Approximate values from a learned model for known or invented materials

Q: What does ML-r2SCAN+rVV10 with HSE06 band edges give for Fm-3m Li2Se(111) on Pa-3 SrN2O6(111)?
A: The valence band lineup (Li$_{2}$Se measured from SrN$_{2}$O$_{6}$) is 4.55 eV.

Task: estimate the ML-r2SCAN+rVV10 with HSE06 band edges result for KZnF$_{3}$(110) on top of SrCuAs(0001), fit 3.
Answer: valence band lineup (KZnF$_{3}$ measured from SrCuAs) -5.60 eV

Task: estimate the ML-r2SCAN+rVV10 with HSE06 band edges result for KF(100) on top of As$_{2}$SO$_{6}$(001).
Answer: valence band lineup (KF measured from As$_{2}$SO$_{6}$) -0.59 eV

Q: What does ML-r2SCAN+rVV10 with HSE06 band edges give for SnTe(100) on top of Ba$_{2}$ZnO$_{3}$(001)?
A: The valence band lineup (SnTe measured from Ba$_{2}$ZnO$_{3}$) is 3.03 eV.

Task: estimate the ML-r2SCAN+rVV10 with HSE06 band edges result for ZnSb$_{2}$O$_{6}$(101) on top of GeS(100).
Answer: valence band lineup (ZnSb$_{2}$O$_{6}$ measured from GeS) -2.77 eV

Task: estimate the ML-r2SCAN+rVV10 with HSE06 band edges result for Cmc21 K2Se3(010) on Pm-3m SrTiO3(110).
Answer: valence band lineup (K$_{2}$Se$_{3}$ measured from SrTiO$_{3}$) 1.70 eV

Task: estimate the ML-r2SCAN+rVV10 with HSE06 band edges result for MgAl$_{2}$Se$_{4}$(0001) on top of Mg$_{3}$P$_{2}$O$_{8}$(011).
Answer: valence band lineup (MgAl$_{2}$Se$_{4}$ measured from Mg$_{3}$P$_{2}$O$_{8}$) 3.66 eV

Task: estimate the ML-r2SCAN+rVV10 with HSE06 band edges result for Pmc21 AlInN2(100) [wurtzite (11-20)] on Pm-3m SrTiO3(110).
Answer: valence band lineup (AlInN$_{2}$ measured from SrTiO$_{3}$) 1.48 eV

Q: What does ML-r2SCAN+rVV10 with HSE06 band edges give for Ca$_{3}$AsN(100) on top of AlSb(110)?
A: The valence band lineup (Ca$_{3}$AsN measured from AlSb) is 0.13 eV.

Task: estimate the ML-r2SCAN+rVV10 with HSE06 band edges result for Bi$_{2}$O$_{2}$Se(101) on top of WS$_{2}$(0001).
Answer: valence band lineup (Bi$_{2}$O$_{2}$Se measured from WS$_{2}$) 0.52 eV

Q: What does ML-r2SCAN+rVV10 with HSE06 band edges give for R-3c AlF3(0001) on R-3c Ga2O3(0001), fit 3?
A: The valence band lineup (AlF$_{3}$ measured from Ga$_{2}$O$_{3}$) is -3.10 eV.

Task: estimate the ML-r2SCAN+rVV10 with HSE06 band edges result for P4/nmm PrOI(001) on Ibam Ba2ZnSb2(110) (remark: 4f levels left out).
Answer: valence band lineup (PrOI measured from Ba$_{2}$ZnSb$_{2}$) -3.79 eV